Surrogate-model predictions

P4/mmm FePt(001) on P-3m1 Pr2O2Se(0001) by surrogate r2SCAN+rVV10 (remark: this method failed a lab check: work of separation) => work of separation 2.04 J/m^2
GaN(110) (F-43m)/InGaSb2(100) (P-4m2) [zincblende (110)] by surrogate r2SCAN+rVV10 => work of separation 1.11 J/m^2
Fm-3m ZrC(100) on I4/mmm In(110) by surrogate r2SCAN+rVV10 => work of separation 1.67 J/m^2
ZrO2(101) (P4_2/nmc)/HfSe2(0001) (P-3m1) by surrogate r2SCAN+rVV10 => work of separation 0.48 J/m^2